According to ML-r²SCAN, Ho2SnBi4Pd7 (space group R-3m) has an absorption of a small sphere in water (700 to 1350 nm) of 4.9 μm²/μm³. According to ML-r²SCAN, Y2PdAu4Sn3 (space group P-4m2) has an absorption of a small sphere in water (700 to 1350 nm) of 6.7 μm²/μm³. At the ML-r²SCAN level, TaCu12Ag10Pd (space group Imm2) shows an absorption of a small sphere in water (700 to 1350 nm) of 3.1 μm²/μm³. According to ML-r²SCAN, IrMg8Mn2 (space group C2/m) has an absorption of a small sphere in water (700 to 1350 nm) of 4.3 μm²/μm³.